According to ML-DFT-r2SCAN, the neutral V_{F} defect in magnesium fluoride (Pnma, orthorhombic) (under fluorine-rich conditions) has a formation enthalpy of 7.11 eV.
At the ML-DFT-r2SCAN level, the neutral V_{O} defect in BiLuB2O6 (P-31c, trigonal) (under oxygen-rich conditions) shows a formation enthalpy of 5.75 eV.
At the ML-DFT-r2SCAN level, the neutral V_{O} defect in W3SO12 (P1, triclinic) (under oxygen-rich conditions) shows a formation enthalpy of 1.78 eV.
At the ML-DFT-r2SCAN level, the neutral V_{Ge} defect in CdAg2GeTe2S2 (C2, monoclinic) (under germanium-rich conditions) shows a formation enthalpy of 2.45 eV.
According to ML-r2SCAN+rVV10, the neutral V_{Se} defect in germanium selenide (R-3m, rhombohedral) (under selenium-rich conditions) has a formation enthalpy of 2.32 eV.
At the ML-DFT-r2SCAN level, a neutral S vacancy in NaCu2AsS4 (P21/c) (S-rich) shows a formation enthalpy of 0.89 eV.
According to ML-DFT-r2SCAN, the neutral V_{P} defect in AuBa3P4 (Pmma, orthorhombic) (under phosphorus-rich conditions) has a formation enthalpy of 1.07 eV.
According to ML-r2SCAN+rVV10, the neutral V_{Al} defect in Al2SeS2 (I4_1md, tetragonal) (under aluminum-rich conditions) has a formation enthalpy of 5.07 eV.
According to ML-DFT-r2SCAN, the neutral V_{Nb} defect in GaNbTiC (P-6m2, hexagonal) (under niobium-rich conditions) has a formation enthalpy of 4.47 eV.
According to ML-DFT-r2SCAN, the neutral V_{Mg} defect in Ni2MgCa3 (C2/m, monoclinic) (under magnesium-rich conditions) has a formation enthalpy of 1.04 eV.
At the ML-r2SCAN+rVV10 level, the neutral V_{Pt} defect in PtTh4Se3 (Cmmm, orthorhombic) (under platinum-rich conditions) shows a formation enthalpy of 3.46 eV.
According to ML-DFT-r2SCAN, a neutral Te vacancy in MgBe3Te4 (Pmc21) (Te-rich) has a formation enthalpy of 3.84 eV.
According to ML-r2SCAN+rVV10, the neutral V_{Te} defect in BiBa4Sr12As3Te10 (R-3m, rhombohedral) (under tellurium-rich conditions) has a formation enthalpy of 4.70 eV.
At the ML-r2SCAN+rVV10 level, the neutral V_{Se} defect in ScZn3AgSe5 (P2_1, monoclinic) (under selenium-rich conditions) shows a formation enthalpy of 2.71 eV.
At the ML-DFT-r2SCAN level, the neutral Vac_{Be} defect in Be3V2Si (P6/mmm, hexagonal) (under beryllium-rich conditions) shows a formation enthalpy of 1.69 eV.
According to ML-r2SCAN+U, the neutral V_{O} defect in Co5TiTa2SiO14 (P-1, triclinic) (under oxygen-rich conditions) has a formation enthalpy of 5.34 eV.
According to ML-DFT-r2SCAN, a neutral Ba vacancy in BaMn5In (P42/mmc) (Ba-rich) has a formation enthalpy of 2.08 eV.
According to ML-DFT-r2SCAN, the neutral V_{Sr} defect in CuSr (Cmcm, orthorhombic) (under strontium-rich conditions) has a formation enthalpy of 1.79 eV.
According to ML-DFT-r2SCAN, the neutral V_{Rh} defect in Rh2Mg2O5 (Pna2_1, orthorhombic) (under rhodium-rich conditions) has a formation enthalpy of 2.10 eV.
According to ML-DFT-r2SCAN, the neutral Vac_{Mo} defect in MoV3CaLiO12 (C2/m, monoclinic) (under molybdenum-rich conditions) has a formation enthalpy of 12.49 eV.
At the ML-r2SCAN+rVV10 level, the neutral V_{Te} defect in tin(II) telluride (Pnma, orthorhombic) (under tellurium-rich conditions) shows a formation enthalpy of 1.98 eV.
At the ML-DFT-r2SCAN level, the neutral V_{Se} defect in RuCoLa2Se6 (P2_1/c, monoclinic) (under selenium-rich conditions) shows a formation enthalpy of 1.98 eV.
According to ML-DFT-r2SCAN, the neutral V_{Mg} defect in MoMgLa2O6 (Fm-3m, cubic) (under magnesium-rich conditions) has a formation enthalpy of 3.99 eV.
According to ML-DFT-r2SCAN, the neutral V_{Ag} defect in InAg2SbO6 (Imma, orthorhombic) (under silver-rich conditions) has a formation enthalpy of 2.06 eV.
According to ML-DFT-r2SCAN, the neutral V_{Pt} defect in Cu2Pt2Sr3 (Pbcm, orthorhombic) (under platinum-rich conditions) has a formation enthalpy of 2.06 eV.
At the ML-DFT-r2SCAN level, the neutral V_{Bi} defect in Bi3Te (I-42m, tetragonal) (under bismuth-rich conditions) shows a formation enthalpy of -0.09 eV.
According to ML-DFT-r2SCAN, a neutral Al vacancy in Na2CuAlAs2 (Ibam) (Al-rich) has a formation enthalpy of 2.53 eV.
At the ML-DFT-r2SCAN level, the neutral V_{As} defect in BaSiAs2O8 (C2/m, monoclinic) (under arsenic-rich conditions) shows a formation enthalpy of 8.79 eV.
At the ML-DFT-r2SCAN level, a neutral O vacancy in LaRh4O8 (R-3m) (O-rich) shows a formation enthalpy of 2.86 eV.
At the ML-DFT-r2SCAN level, a neutral Pt vacancy in Zr4Pt2N (Fd-3m) (Pt-rich) shows a formation enthalpy of 3.50 eV.
At the ML-DFT-r2SCAN level, a neutral P vacancy in BiTa3(PO4)6 (R3) (P-rich) shows a formation enthalpy of 11.63 eV.
According to ML-DFT-r2SCAN, the neutral V_{Al} defect in AlHfB4 (P6/mmm, hexagonal) (under aluminum-rich conditions) has a formation enthalpy of -0.25 eV.